Estimates, from a fitted model

For each compound: ML-estimated band gap [electron-volts]; ML-estimated linear expansion coefficient [10⁻⁶ K⁻¹]; ML-estimated volume per atom [Å³]
MgGa₁.₉₈In₀.₀₂Se₄, 2.88, 9, 24.9
ZrCu₃Rh₆O₁₄, 1.19, 7.7, 10.65
SnPTe3, 0.79, 16, 30.9
NaAg₃Te₂ (C2/m, monoclinic), 0.76, 28, 25.0
BaMnTeCl (P4/nmm, tetragonal), 1.83, 19, 29.6
Ca₂KCu₃S₅, 1.31, 19, 20.0
AgAlS0.02Se1.98, 2.61, 6.6, 24.0
GaSnAsS, 0.96, 11, 23.6
Nd4.9La0.1Si3P9, 1.06, 10, 21.9
Rb₂.₇Li₀.₃SbSe₄, 1.91, 33, 34.9
Tm2AsH2I, 1.61, 16, 19.71
Bi₂Te₂.₇₇Se₀.₂₃, 0.20, 16, 33.4
Zn(ClO₃)₂, 6.94, 35, 14.31
Zn₁.₃Cd₁.₇P₂, 0.94, 14, 20.5
Hf₀.₇Ir₀.₃S₃, 1.66, 9, 21.2
copper(II) bisulfate, 3.42, 15, 11.09